A fitted model's guesses for known or invented materials (not calculations)

## CuAu(101) coating on LaAlO3(10−14) (rhombohedral perovskite type)
ML-r²SCAN+rVV10 with HSE06 band edges results
electron barrier: 1.84 eV

## Ag(001) coating on SiC(10−10) (4H structure)
ML-r²SCAN+rVV10 with HSE06 band edges results
electron barrier: 1.75 eV

## Ir(001) coating on Nb2O5(110) (B-type pentoxide type)
ML-r²SCAN+rVV10 with HSE06 band edges results
electron barrier: 1.36 eV

## Pb(111) coating on NaCl(110) (rock salt type)
ML-r²SCAN+rVV10 with HSE06 band edges results
electron barrier: 2.75 eV

## Sb(0001) coating on CaTiO3(100) (orthorhombic perovskite type)
ML-r²SCAN+rVV10 with HSE06 band edges results
electron barrier: 0.65 eV

## Hf(0001) coating on ThO2(110) (fluorite type)
ML-r²SCAN+rVV10 with HSE06 band edges results
electron barrier: 1.78 eV

## Ag(001) coating on CaCO3(10−14) (calcite type)
ML-r²SCAN+rVV10 with HSE06 band edges results
electron barrier: 3.50 eV

## AgMg(110) coating on TiO2-terminated SrTiO3(001) (cubic perovskite type)
ML-r²SCAN+rVV10 with HSE06 band edges results
electron barrier: 0.06 eV

## Os(0001) coating on YVO4(100) (zircon type)
ML-r²SCAN+rVV10 with HSE06 band edges results
electron barrier: 0.59 eV

## TiAl(101) coating on PbO(001) (litharge type)
ML-r²SCAN+rVV10 with HSE06 band edges results
electron barrier: 0.57 eV

## Fe(110) on CaMoO4(001) (scheelite structure)
ML-r²SCAN+rVV10 with HSE06 band edges results
electron barrier: 0.69 eV

## Mo(110) on SnO2-ended BaSnO3(001) (cubic perovskite structure)
ML-r²SCAN+rVV10 with HSE06 band edges results
electron barrier: -0.57 eV

## Rh(111) coating on SiC(110) (zinc blende structure)
ML-r²SCAN+rVV10 with HSE06 band edges results
electron barrier: 0.90 eV

## Au(111) coating on CaF2(111) (fluorite type)
ML-r²SCAN+rVV10 with HSE06 band edges results
electron barrier: 4.79 eV

## Pd(001) on ThO2(110) (fluorite structure)
ML-r²SCAN+rVV10 with HSE06 band edges results
electron barrier: 3.66 eV

## CuAu(101) coating on CeO2(110) (fluorite type)
ML-r²SCAN+rVV10 with HSE06 band edges results
electron barrier: 1.07 eV

## Co(0001) coating on TeO2(100) (paratellurite type)
ML-r²SCAN+rVV10 with HSE06 band edges results
electron barrier: 1.98 eV

## Ru(0001) coating on Sn-terminated SrSnO3(010) (orthorhombic perovskite type)
ML-r²SCAN+rVV10 with HSE06 band edges results
electron barrier: 0.97 eV

## TiAl(101) coating on SiC(110) (zinc blende structure)
ML-r²SCAN+rVV10 with HSE06 band edges results
electron barrier: 0.47 eV

## CuPd(110) coating on Bi2O3(010) (bismite type)
ML-r²SCAN+rVV10 with HSE06 band edges results
electron barrier: 1.48 eV

## K(110) on Sr2TiO4(001) (K2NiF4 structure)
ML-r²SCAN+rVV10 with HSE06 band edges results
electron barrier: 0.20 eV

## Pd(001) on PbO(001) (litharge structure)
ML-r²SCAN+rVV10 with HSE06 band edges results
electron barrier: 0.94 eV

## Ru(0001) coating on AlF3(11−20) (rhombohedral trifluoride type)
ML-r²SCAN+rVV10 with HSE06 band edges results
electron barrier: 2.28 eV

## Mg(0001) on LiNbO3(11−20) (lithium niobate structure)
ML-r²SCAN+rVV10 with HSE06 band edges results
electron barrier: 0.47 eV

## Co(0001) coating on C(001) (diamond structure)
ML-r²SCAN+rVV10 with HSE06 band edges results
electron barrier: 4.37 eV

## Sb(0001) coating on MgO(001) (rock salt type)
ML-r²SCAN+rVV10 with HSE06 band edges results
electron barrier: 4.48 eV

## CuAu(101) coating on C(111) (diamond structure)
ML-r²SCAN+rVV10 with HSE06 band edges results
electron barrier: 3.83 eV

## Pt3Sn(111) coating on LaScO3(100) (orthorhombic perovskite type)
ML-r²SCAN+rVV10 with HSE06 band edges results
electron barrier: 3.02 eV

## La(111) coating on CaF2(111) (fluorite type)
ML-r²SCAN+rVV10 with HSE06 band edges results
electron barrier: 2.06 eV

## Ag(111) on GeO2(0001) (quartz structure)
ML-r²SCAN+rVV10 with HSE06 band edges results
electron barrier: 0.30 eV

## Y(0001) coating on SrF2(111) (fluorite type)
ML-r²SCAN+rVV10 with HSE06 band edges results
electron barrier: 1.61 eV

## Ru(0001) on LiTaO3(11−20) (lithium niobate structure)
ML-r²SCAN+rVV10 with HSE06 band edges results
electron barrier: 1.68 eV